Surrogate-model predictions

surrogate r2SCAN+rVV10 gives trigonal Ag2F(01-11)/AuCu3-type TmIn3(110) an ideal work of separation of 2.29 J/m².
surrogate r2SCAN+rVV10 predicts that hexagonal Pd2Si(10-10)/monoclinic ScNbO4(010) (remark: this method failed a lab check: work of separation) has an ideal work of separation of 0.81 J/m².
surrogate r2SCAN+rVV10 predicts that tetragonal Co2B(101)/monoclinic ZnV2O6(001) (remark: this method failed a lab check: work of separation) has an ideal work of separation of 1.47 J/m².
surrogate r2SCAN+rVV10 gives tetragonal LaOBr(001)/tetragonal Ba3TiS5(001) an ideal work of separation of 0.48 J/m².